Estimates for ideal, clean interfaces

{"compound": "R32 Ni3S2(21-31) on Fm-3m PtSn2(111)", "method": "ML-predicted r2SCAN+rVV10", "work of separation per unit area [J/m²]": 0.85}
{"compound": "Os(0001) on HfSi(111) (FeB structure)", "method": "ML-predicted r2SCAN+rVV10", "remark": "this method has passed no lab check, and failed one on pairs that react", "interface separation energy [J/m²]": 4.16}